CuO8Te2Yb (P2/c, no. 13), at T = 300 K; ML-DFT-r2SCAN; heat capacity weighted anharmonic linewidth percent of frequency 2.16
BaCr4MnO8 (P6_3mc, no. 186), at T = 300 K; ML-DFT-r2SCAN; heat capacity weighted anharmonic linewidth percent of frequency 1.23
GeS2Se4SiTi (C2/m, no. 12), at T = 300 K; ML-r2SCAN+rVV10; heat capacity weighted anharmonic linewidth percent of frequency 1.56
InF4 (P21/c), at 300 K; ML-r2SCAN+U+rVV10; heat capacity weighted anharmonic linewidth percent of frequency 4.96
LaNaSe4 (Fmm2, no. 42), at T = 300 K; ML-r2SCAN+rVV10; heat capacity weighted anharmonic linewidth percent of frequency 3.73
Au2HgMg4S12V2 (Imm2, no. 44), at T = 300 K; ML-DFT-r2SCAN; heat capacity weighted anharmonic linewidth percent of frequency 4.05
Ca9HfTaNi6O22 (Pmn21), at 300 K; ML-r2SCAN+U; heat capacity weighted anharmonic linewidth percent of frequency 2.94
Ca2Ni3O8 (C2/m, no. 12), at T = 300 K; ML-r2SCAN+rVV10; heat capacity weighted anharmonic linewidth percent of frequency 0.74
BaCd2In12P12Se3 (P1, no. 1), at T = 300 K; ML-DFT-r2SCAN; heat capacity weighted anharmonic linewidth percent of frequency 1.10
Mg2O8Sn3 (C2/c, no. 15), at T = 300 K; ML-DFT-r2SCAN; heat capacity weighted anharmonic linewidth percent of frequency 1.35
Hg6O24PbSrTi8 (R3, no. 146), at T = 300 K; ML-DFT-r2SCAN; heat capacity weighted anharmonic linewidth percent of frequency 5.99
As2MnS4 (C2/m, no. 12), at T = 300 K; ML-r2SCAN+rVV10; heat capacity weighted anharmonic linewidth percent of frequency 4.87
CdLaO4 (C2/c, no. 15), at T = 300 K; ML-r2SCAN+U; heat capacity weighted anharmonic linewidth percent of frequency 3.60
Ba2CeO4 (Pbam, no. 55), at T = 300 K; ML-DFT-r2SCAN; heat capacity weighted anharmonic linewidth percent of frequency 3.34
Rb2PtSeS (Imm2), at 300 K; ML-r2SCAN+rVV10; heat capacity weighted anharmonic linewidth percent of frequency 2.20
GdAsO4 (gadolinium(III) arsenate) (P2_1/c, no. 14), at T = 300 K; ML-r2SCAN+U; heat capacity weighted anharmonic linewidth percent of frequency 2.20
Na2HfF6 (sodium hexafluorohafnate(IV)) (P2_12_12, no. 18), at T = 300 K; ML-DFT-r2SCAN; heat capacity weighted anharmonic linewidth percent of frequency 5.95
Gd2O11Ti4 (C2/c, no. 15), at T = 300 K; ML-DFT-r2SCAN; heat capacity weighted anharmonic linewidth percent of frequency 3.01
I2Tc (R3m, no. 160), at T = 300 K; ML-r2SCAN+rVV10; heat capacity weighted anharmonic linewidth percent of frequency 1.22
As7K7Mg8Sb6 (R3, no. 146), at T = 300 K; ML-DFT-r2SCAN; heat capacity weighted anharmonic linewidth percent of frequency 2.57
AsFO2 (Cc, no. 9), at T = 300 K; ML-DFT-r2SCAN; heat capacity weighted anharmonic linewidth percent of frequency 1.48
Ag2F6Pt (P321, no. 150), at T = 300 K; ML-DFT-r2SCAN; heat capacity weighted anharmonic linewidth percent of frequency 7.42
KMgAl2H13 (P-421m), at 300 K; ML-DFT-r2SCAN; heat capacity weighted anharmonic linewidth percent of frequency 3.74
GaNbO4 (gallium orthoniobate) (Cmc2_1, no. 36), at T = 300 K; ML-r2SCAN+rVV10; heat capacity weighted anharmonic linewidth percent of frequency 2.91
CaYAlO4 (Cmcm), at 300 K; ML-DFT-r2SCAN; heat capacity weighted anharmonic linewidth percent of frequency 2.76
BeCaTe2 (Pnma, no. 62), at T = 300 K; ML-r2SCAN+rVV10; heat capacity weighted anharmonic linewidth percent of frequency 2.81
Ca2F6Ni (R3, no. 146), at T = 300 K; ML-r2SCAN+U; heat capacity weighted anharmonic linewidth percent of frequency 4.22
BO4YZn (Pnma, no. 62), at T = 300 K; ML-DFT-r2SCAN; heat capacity weighted anharmonic linewidth percent of frequency 3.92
Cs6Gd3Li2Na4P7 (P1, no. 1), at T = 300 K; ML-r2SCAN+rVV10; heat capacity weighted anharmonic linewidth percent of frequency 3.49
GeMnO6S (Cmcm, no. 63), at T = 300 K; ML-r2SCAN+U; heat capacity weighted anharmonic linewidth percent of frequency 1.87
InGaO2 (Pbca), at 300 K; ML-DFT-r2SCAN; heat capacity weighted anharmonic linewidth percent of frequency 2.45
AlCuSe3Sr (Cmcm, no. 63), at T = 300 K; ML-DFT-r2SCAN; heat capacity weighted anharmonic linewidth percent of frequency 5.11